Machine-learning estimates, not calculations

Task: estimate the ML-predicted HSE06 hybrid DFT result for an interstitial Cr atom adjacent to Ba substituting for Hf in monoclinic hafnium oxide (space group P2<sub>1</sub>/c).
Answer: pairing energy (positive = bound) for Ba<sub>Hf</sub><sup>2-</sup> + Cr<sub>i</sub><sup>3+</sup> ⇌ (Ba<sub>Hf</sub>–Cr<sub>i</sub>)<sup>+</sup> 2.03 eV